At the ML-r2SCAN+rVV10 level, Ba₆Ir₂AsBr₃ (space group C2/m, no. 12) shows a me* of 1.3 m_e.